Surrogate-model predictions

Q: What does estimated r²SCAN+rVV10 give for Pmmn RuB2(001) on F-43m CdTe(110) (remark: this method failed a lab check: work of separation)?
A: The interfacial work of separation is 1.5 J/m^2.